| Compound | Space group | System | Method | Remark | Result |
|---|---|---|---|---|---|
| AgHgSeI | Pmma | Ag vacancy (V_Ag) diffusion, ion charge: 1, path: the easiest | ML-HSE06 on a learned potential's paths | - | Em 0.25 eV |
| ScHf(CN2)2N | P-1 | - | ML-r2SCAN+rVV10 | - | shear elastic modulus 53 GPa |
| Cu2BeSnSe4 | I-4 | substitutional Mn impurity at the Cu site (MnCu), defect formation energy minimized over growth conditions | ML-r2SCAN with HSE06 band edges | further charges may be stable | formation energy (EF = Eg/2) 0.37 eV |
| BeCu on AlGaSb2(110) | - | - | ML-r2SCAN with HSE06 band edges | this method failed a lab check | n-SBH 0.34 eV |
| ZnSb2HfO6 | R3 | - | ML-r2SCAN+U | - | shear elastic modulus 19.8 GPa |
| Ba2Er4Mg2AlGe6 | P3 | - | ML-r2SCAN | 4f levels left out | predicted band gap 0.00 eV |
| crystalline Pt3Ta on amorphous Al2O3 with 7 O/nm² between them | - | - | ML-r2SCAN | a learned potential made the glass; this method failed a lab check | effective work function of the metal on the dielectric 5.93 eV |
| amorphous Zr0.68B0.32O0.96N0.59 | - | - | ML-r2SCAN | a learned potential made the glass | εs 21.3 |
| amorphous Mo94Al6 oxide | - | - | ML-r2SCAN | a learned potential made the glass | εs 12.3 |
| crystalline Zr3Ag on amorphous ZrO2 | - | - | ML-r2SCAN | a learned potential made the glass; this method failed a lab check | effective work function of the metal on the dielectric 3.62 eV |
| Rb4Zn7As7 | Cmcm | - | ML-r2SCAN+rVV10 | - | predicted band gap 0.00 eV |
| Hf25Ta2Nb3C30 | Amm2 | - | ML-r2SCAN | - | shear elastic modulus 200 GPa |
| Cu(111) on top of wurtzite-structured BeO(11−20) | - | - | ML-r2SCAN+rVV10 with HSE06 band edges | - | n-SBH 5.15 eV |
| amorphous ZrO2–SiO2–TiO2 (68 mol% ZrO2, 25 mol% SiO2, 7 mol% TiO2) | - | - | ML-r2SCAN+rVV10 | a learned potential made the glass | formation energy per atom -3.45 eV/atom |
| AlSb0.375As0.625–In0.4375Al0.3125Ga0.25As heterointerface grown on AlAs0.25Sb0.75(001) | - | - | ML-HSE06 with spin–orbit coupling | this method failed a lab check | valence band offset ΔEv (positive if lower in In0.4375Al0.3125Ga0.25As) 0.02 eV |
| F in Cu at 550 K | - | - | ML-r2SCAN | - | segregation free energy at grain boundaries (ΔF_seg) -0.96 eV |